cubic HoZnPb [F-43m]
functional: ML-r²SCAN
colour CIELAB (L*): 77.9